Calculated results with some random noise added

{"formula": "polar orthorhombic HfO2", "case": "La substituting for Hf paired with the O vacancy", "xc": "approximate HSE06", "position of the 0/-1 level above the VBM [eV]": 4.81}